Estimates, from a fitted model

ML-estimated bulk modulus B [GPa]
Na2Ti12RhO24 = 160
Mo₀.₉Sb₀.₁Te₂ = 39
Ta-Zr-Co compound Ta₀.₈₃Zr₀.₁₇Co₂ = 240
sodium iridium sulfide (Na₂IrS₃) = 57
Ca₂Co₃SeO₅ = 80
Al₂Si₀.₉₃₅H₀.₄₀₈O₄.₉₉F₁.₀₁ = 160
rhombohedral strontium tantalum molybdenum oxide (Sr₄Ta₂MoO₁₂) (R3m) = 110
SnH2SeC3 = 12
HoGePd₂ = 120
EuBr₄Pb₂Cl₂ = 27
Y26Os8In9 = 76
Sr3Sn (Pm-3n) = 24
TeS₄Cu = 24
Al₄Ge₄Si = 73
barium tantalum nitride (BaTa₁₀N₁₅) = 250
Ce0.7Er0.3 = 24